Surrogate-model predictions

[surrogate HSE06] alpha-quartz SiO2 [P3221], hydrogen interstitial paired with a sodium interstitial (H_i–Na_i): binding energy (positive if they attract) (Fermi level at the valence band's top) = -1.13 eV
[ML-estimated HSE06] 2H-MoS2, chlorine interstitial paired with a sodium interstitial (Cl_i–Na_i): binding energy (positive if they attract) (Fermi level at mid-gap) = 0.1 eV
[surrogate HSE06] monoclinic HfO2 [P21/c], lanthanum-on-hafnium substitution paired with a fluorine interstitial (La_Hf–F_i): binding energy (positive if they attract) (La_Hf(0) + F_i(+1) → La_Hf–F_i(+1)) = 1.68 eV
[estimated HSE06] diamond cubic Si, substitutional silver atom paired with a copper interstitial (Ag_Si–Cu_i): binding energy (positive if they attract) (between neutral defects) = 1.23 eV
[ML-estimated HSE06] theta-Al2O3 [C2/m], iron-on-aluminum substitution paired with an antimony-on-aluminum substitution (Fe_Al–Sb_Al): binding energy (positive if they attract) (Fe_Al(-1) + Sb_Al(-1) → Fe_Al–Sb_Al(-2)) = 0.17 eV
[ML-estimated HSE06] 2H-AlN, scandium-on-aluminum substitution paired with a tellurium-on-nitrogen substitution (Sc_Al–Te_N): binding energy (positive if they attract) (Sc_Al(0) + Te_N(-1) → Sc_Al–Te_N(-1)) = 0.6 eV
[estimated HSE06] HfZrO4 [Pc], Mg on Hf's site next to interstitial Co, an ordered alloy: binding energy (positive if they attract) (Mg_Hf(0) + Co_i(+3) → Mg_Hf–Co_i(+3)) = 1.75 eV
[surrogate HSE06] wurtzite GaN [P63mc], magnesium-on-gallium substitution paired with an yttrium-on-gallium substitution (Mg_Ga–Y_Ga): binding energy (positive if they attract) (between neutral defects) = 0.08 eV
[ML-estimated HSE06] rutile GeO2 [P42/mnm], Ca on Ge's site next to Ti on Ge's site: binding energy (positive if they attract) (Fermi level at the valence band's top) = 0.24 eV
[estimated HSE06] cubic InP [F-43m], chlorine-on-phosphorus substitution paired with a hafnium-on-indium substitution (Cl_P–Hf_In): binding energy (positive if they attract) (Cl_P(0) + Hf_In(+1) → Cl_P–Hf_In(+1)) = 0.27 eV
[ML-HSE06] bixbyite In2O3, germanium-on-indium substitution paired with an antimony-on-indium substitution (Ge_In–Sb_In): binding energy (positive if they attract) (Fermi level at the host's own trapped hole's level) = -0.58 eV
[estimated HSE06] diamond (C), fluorine interstitial paired with a hydrogen interstitial (F_i–H_i): binding energy (positive if they attract) (F_i(-1) + H_i(0) → F_i–H_i(-1)) = 0.51 eV
[ML-HSE06] zinc-blende GaAs [F-43m], calcium-on-gallium substitution paired with an oxygen-on-arsenic substitution (Ca_Ga–O_As): binding energy (positive if they attract) (Ca_Ga(-1) + O_As(+1) → Ca_Ga–O_As(0)) = 1.57 eV
[ML-HSE06] cubic Y2O3 [Ia-3], beryllium-on-yttrium substitution paired with a scandium-on-yttrium substitution (Be_Y–Sc_Y): binding energy (positive if they attract) (Be_Y(0) + Sc_Y(0) → Be_Y–Sc_Y(0)) = 0.23 eV
[ML-predicted HSE06] β-Si3N4, boron-on-silicon substitution paired with an yttrium-on-silicon substitution (B_Si–Y_Si): binding energy (positive if they attract) (B_Si(0) + Y_Si(0) → B_Si–Y_Si(0)) = 1.32 eV
[estimated HSE06] monoclinic ZrO2, cobalt interstitial paired with a zirconium self-interstitial (Co_i–Zr_i): binding energy (positive if they attract) (Co_i(0) + Zr_i(0) → Co_i–Zr_i(0)) = 0.82 eV